None of the values below was calculated or measured; each is a machine-learned estimate of what the named method would yield. Some random noise has been added.

For the Os(0001)/Pd2Si(11-21) junction incorporating 9.4 atoms/nm² of O (remark: not checked against measurements), we find the surrogate r2SCAN relaxed work of separation (impurity left on the energetically preferred surface) to be about 1.6 J/m^2.
In this work, the relaxed work of separation (cost per unit area of detaching the film, with the impurity on the more favourable face) for the Pd(001)-on-C-terminated WC(0001) interface carrying O impurities at 3.4e14 cm⁻² (remark: not checked against measurements) at the surrogate r2SCAN level is 2.9 J/m^2.
The table lists the surrogate r2SCAN interfacial work of separation (both surfaces relaxed, impurity retained by the one that binds it more strongly) for an interface holding N at 0.60 monolayer coverage between Cu(111) and NiGe(111) (remark: not checked against measurements) as 1.0 J/m^2.
Based on surrogate r2SCAN, the relaxed work of separation for an interface holding O at an areal density of 4.5 nm^-2 between Pd(111) and WO3(010) (remark: not checked against measurements) is estimated at 0.35 J/m^2.
The relaxed work of separation (cost per unit area of detaching the film, with the impurity on the more favourable face) obtained with surrogate r2SCAN+rVV10 for the Ba(110)/Y-terminated YB2(11-21) stack with H at an areal density of 5.4 nm^-2 between the layers (remark: this method has passed no lab check, and failed one on pairs that react) is about 1.27 J/m^2.
With surrogate r2SCAN, the relaxed film-substrate work of separation for an interface holding 4.3 atoms of O per square nanometre between Pt(111) and rutile-type GeO2(101) (remark: not checked against measurements) is 0.3 J/m^2.
